Calculated results with some random noise added

bixbyite In2O3, Mo on In's site next to interstitial F / approximate HSE06 (remark: F_i can rearrange into a lower defect) / binding energy of the neutral pair: 1.82 eV
4H-SiC, V_Si vacancy beside a N_C substitution / approximate HSE06 (remark: N_C–v_Si can rearrange into a lower defect) / transition level for -1/-2 relative to the VBM: 2.09 eV
wurtzite AlN, complex of O replacing a N atom and a N atom at an interstitial site / approximate HSE06 (remark: O_N–N_i(+3) is lower with its parts further apart; the host may rearrange around O_N–N_i(+3); O_N–N_i(+2) is lower with its parts further apart; the host may rearrange around O_N–N_i(+2)) / ε(+3/+2) − E_V: -0.18 eV
bixbyite Y2O3, complex of hafnium substituting for yttrium and the yttrium vacancy / approximate HSE06 (remark: the host may rearrange around Hf_Y–v_Y(+2); the host may rearrange around v_Y(+1)) / pair binding energy at total charge +2: 0.2 eV
diamond cubic Si (space group Fd-3m), extra, interstitial N atom / approximate HSE06 / thermodynamic +1/0 level above the valence band: 0.08 eV
monoclinic HfO2 (space group P21/c), nearest-neighbor pair of substitutional Si on the Hf sublattice and In at a Hf site / approximate HSE06 / fixed-charge binding energy (q = -1): 0.33 eV
Ga2O3, N on O moving with a neighbouring V_O with charge -1, β-phase / approximate r2SCAN / migration barrier (along [0 1 0]): 4.12 eV
AlAs (space group F-43m), Co migration by the interstitial mechanism, zinc-blende, charge +1, unpaired electrons: 2 / approximate r2SCAN / migration barrier (in all three dimensions): 0.8 eV
rock-salt TiC, H_i / approximate r2SCAN / kinetic barrier to long-range diffusion (in all three dimensions): 0.15 eV
InGaAs2 (space group P-4m2), Br on interstitial sites with charge +1, ordered zinc-blende / approximate r2SCAN / migration barrier (within the (0 0 1) plane): 1.42 eV
zinc-blende InP, one Cd atom in place of a host In atom with substitutional Zn on the In site as its nearest neighbour / approximate HSE06 (remark: the host may rearrange around Cd_In–Zn_In(0)) / energy released by the reaction Cd_In(-1) + Zn_In(-1) + 2 h⁺ → Cd_In–Zn_In(0): 0.2 eV
α-GaN, nearest-neighbor pair of Li at a Ga site and As in place of one N atom / approximate HSE06 (remark: As_N–Li_Ga can rearrange into a lower defect) / binding energy at E_F = the conduction band's bottom: 0.13 eV